Surrogate-model predictions

compound & method & remark & result \\
\hline
rhombohedral NaInS₂(101̄4)/cubic Li₂S(110) junction & surrogate r2SCAN+rVV10 & - & work of interfacial separation 0.78 J/m^2 \\
Fm-3m InTe(100) on Cmcm ScGe2(010) & surrogate r2SCAN+rVV10 & - & work of interfacial separation 1.24 J/m^2 \\
cubic Au(111)/cubic LiI(100) junction & surrogate r2SCAN+rVV10 & this method failed a lab check: work of separation & work of interfacial separation 0.5 J/m^2 \\
LaGaO₃(120)/Os(0001) interface & surrogate r2SCAN+rVV10 & this method failed a lab check: a work of adhesion's change between two substrates & work of separation (WoS) 1.46 J/m^2 \\
hexagonal NbSe₂(0001)/TaN(112̄0) (P6̄m2) junction & surrogate r2SCAN+rVV10 & - & work of interfacial separation 1.97 J/m^2 \\
cubic DyH₂(111)/rhombohedral SrSn₂As₂(0001) junction & surrogate r2SCAN+rVV10 & - & work of interfacial separation 0.84 J/m^2 \\
tetragonal Mo₃B₂(110)/cubic V₃Sb(110) junction & surrogate r2SCAN+rVV10 & - & work of interfacial separation 6.44 J/m^2 \\
P63/mmc Sr(10-10) on Pnma IrSi(011) & surrogate r2SCAN+rVV10 & - & work of interfacial separation 2.38 J/m^2 \\
Pmmn Cu3Al(001) on P6/mmm ThIr5(10-10) & surrogate r2SCAN+rVV10 & - & work of interfacial separation 4.32 J/m^2 \\
ZrSiO₄(101)/Ca(001) interface & surrogate r2SCAN+rVV10 & this method failed a lab check: a work of adhesion's change between two substrates & work of separation (WoS) 1.65 J/m^2 \\
orthorhombic CaAg(010)/tetragonal CaCrO₄(100) junction & surrogate r2SCAN+rVV10 & this method failed a lab check: work of separation & work of interfacial separation 1.81 J/m^2 \\
TaN(112̄0) (P6̄2m)/cubic HfRu(100) junction & surrogate r2SCAN+rVV10 & - & work of interfacial separation 4.63 J/m^2 \\
Cmcm NiB(010) on Pm-3m Ca3SnO(100) & surrogate r2SCAN+rVV10 & this method failed a lab check: work of separation & work of interfacial separation 1.19 J/m^2 \\
I4/mmm OsAl2(101) on Pa-3 MgSe2(110) & surrogate r2SCAN+rVV10 & - & work of interfacial separation 2.37 J/m^2 \\
P63/mmc Zr2InN(0001) on I-4 ZnAl2Te4(100) & surrogate r2SCAN+rVV10 & this method failed a lab check: work of separation & work of interfacial separation 1.78 J/m^2 \\
tetragonal Ti₅Te₄(110)/trigonal SrMg₂N₂(0001) junction & surrogate r2SCAN+rVV10 & this method failed a lab check: work of separation & work of interfacial separation 0.78 J/m^2 \\